# Machine-learning estimates for materials that may not exist (not calculations)

1. Zn2Pt3O8 in No. 212: ML-r2SCANh (remark: without LO-TO splitting) highest Γ-point phonon frequency 687 cm-1
2. SnMgOF2 in C2/m: ML-r2SCAN+rVV10 (remark: without LO-TO splitting) highest Γ-point phonon frequency 619 cm-1
3. CdTe in R-3m: ML-r2SCAN+rVV10 (remark: without LO-TO splitting) highest Γ-point phonon frequency 154 cm-1
4. TbNiSb2 in No. 129: ML-r2SCAN+rVV10 (remark: without LO-TO splitting) highest Γ-point phonon frequency 201 cm-1
5. AgCuCr4Se8 in No. 216: ML-r2SCAN meta-GGA (remark: without LO-TO splitting) highest Γ-point phonon frequency 276 cm-1
6. In3AsP3H3 in No. 36: ML-HSEsol (remark: without LO-TO splitting) highest Γ-point phonon frequency 2476 cm-1
7. MgLaSi in No. 189: ML-r2SCAN meta-GGA (remark: without LO-TO splitting) highest Γ-point phonon frequency 304 cm-1
8. hafnium oxysulfide (HfOS) in No. 166: ML-r2SCAN meta-GGA (remark: without LO-TO splitting) highest Γ-point phonon frequency 585 cm-1
9. C10H6ClNO in No. 14: ML-r2SCAN+rVV10 (remark: without LO-TO splitting) highest Γ-point phonon frequency 3128 cm-1
10. Na2Li4RuC2O9 in No. 12: ML-r2SCAN meta-GGA (remark: without LO-TO splitting) highest Γ-point phonon frequency 1465 cm-1
11. Zn(BrO3)2·H2O in No. 14: ML-r2SCAN0 (remark: without LO-TO splitting) highest Γ-point phonon frequency 3689 cm-1
12. BaFe2F8 in No. 5: ML-r2SCAN+U (remark: without LO-TO splitting) highest Γ-point phonon frequency 588 cm-1
13. cadmium selenide (CdSe) in No. 216: ML-r2SCAN meta-GGA (remark: without LO-TO splitting) highest Γ-point phonon frequency 163 cm-1
14. La4Mg4Ag2Pt in No. 12: ML-r2SCAN meta-GGA (remark: without LO-TO splitting) highest Γ-point phonon frequency 228 cm-1
15. LaBiV2O8 in No. 82: ML-r2SCAN meta-GGA (remark: without LO-TO splitting) highest Γ-point phonon frequency 844 cm-1
16. BaDy2Se4 in No. 62: ML-r2SCAN+rVV10 (remark: without LO-TO splitting) highest Γ-point phonon frequency 210 cm-1